Properties predicted by machine learning for materials that may not exist

1. Sr2BiTaO6 in #148: ML-DFT (r2SCAN) εs 67
2. Al3Zn15Si10PbO40 in #2: ML-r²SCAN+U and HSE06 εs 9.7
3. C14H11IN2S in #2: ML-r²SCAN+rVV10 and HSE06 εs 4.21
4. NaRhO3 in #148: ML-DFT (r2SCAN) εs 15.1